compound  symmetry  case  functional  energy of formation [eV]
Ca2HfNp3TiO12  Imm2, No. 44  v(O)[0] defect, O-rich limit  ML-r²SCAN  5.55